Formula  Space group  Case  Method  Remark  Result
Ba4ThHf3O12  P4/mnc  (110) surface  ML-DFT-r2SCAN  -  γ_surf 1.17 J m⁻²
Hf₀.₄₃La₀.₃₄Si₀.₂₃O₀.₈₆N₀.₆₅ glass  -  -  ML-r2SCAN+rVV10  a learned potential made the glass  energy of formation ΔEf -2.69 eV per atom
NiPd₃C₂  #162  -  ML-DFT-HSE06  -  predicted band gap 0.00 eV
interface between Pt (111) and A-type sesquioxide-type La₂O₃ (0001)  -  -  ML-r2SCAN+rVV10  this method failed a lab check  interface separation energy 1.29 J m⁻²
Nb in Pt at 600 K  -  -  ML-DFT-r2SCAN  -  grain boundary segregation free energy -0.07 eV
CsBrO2  Imm2  -  ML-DFT-r2SCAN  -  bulk elastic modulus 17.2 GPa
Ca8PdIn2  C2/m  Ca migration by the vacancy mechanism, path: the easiest  ML-r2SCAN+rVV10 on a learned potential's paths  -  migration energy ΔEm 0.36 eV
ordered PtGe₀.₇₅Si₀.₂₅  #6  (001) surface  ML-DFT-r2SCAN  -  electron work function 4.71 eV
Ba₃Cd₁₀Ge₄As₈P₆  #71  -  ML-r2SCAN+rVV10  -  predicted band gap 0.15 eV
interface between Ag (111) and lithium niobate-type LiTaO₃ (112̄0)  -  -  ML-r2SCAN+rVV10 with HSE06 band edges  -  n-SBH 1.24 eV
GaSe (0001) [P6₃/mmc]/cubic CdSe (100)  -  -  ML-r2SCAN+rVV10 with HSE06 band edges  -  hole barrier from GaSe into CdSe -0.13 eV
bilayer MnBr2  -  -  ML-r2SCAN+rVV10  this method failed a lab check  separation energy per unit area 0.195 J m⁻²
Ca₂Ge₃O₈  #24  antimony substituting for germanium (Sb_Ge), at the allowed chemical potentials that minimize its formation energy  ML-r2SCAN with HSE06 band edges  further charges may be stable  ΔHf (EF = E_VBM + Eg/2) 0.21 eV
Hf₂Cu on top of BAs (110)  -  -  ML-DFT-r2SCAN  -  interface energy 0.05 J m⁻²
BaAl₂HfO₆  #119  -  ML-DFT-HSE06  -  predicted band gap 5.59 eV
FeCu6Ir2S11  Imm2  -  ML-DFT-r2SCAN  -  predicted band gap 0.00 eV
4H-SiC covered by a-B₀.₆Hf₀.₄O₁.₇  -  -  ML-r2SCAN with hybrid band edges  a learned potential made the glass; this method failed a lab check  electron barrier from 4H-SiC into B₀.₆Hf₀.₄O₁.₇ 1.82 eV
YIr₂ on top of AlGaN₂ (101̄0)  -  -  ML-DFT-r2SCAN  -  interface energy 1.27 J m⁻²
ordered YBeSn₀.₇₅Si₀.₂₅  #187  (202̄1) surface  ML-DFT-r2SCAN  -  γ_surf 1.35 J m⁻²
ordered InAgTe₀.₂₅Se₁.₅S₀.₂₅  #5  -  ML-r2SCAN and r2SCAN+rVV10  -  electronic dielectric constant 8.1
La₄GePS₂  #139  -  ML-DFT-r2SCAN  -  ρ(300 K) 28.3 micro-ohm cm
Li₂NbGa₂Ge₂Pt  #139  paired Li-on-Ga and Ga-on-Li antisites, charge: 0  ML-DFT-r2SCAN  -  formation energy of a close antisite pair 0.31 eV
SrMoON₂  #33  -  ML-r2SCANh  -  predicted band gap 1.94 eV
TiGa₃ on top of AlGaSb₂ (110)  -  -  ML-r2SCAN with HSE06 band edges  this method failed a lab check  n-SBH 0.46 eV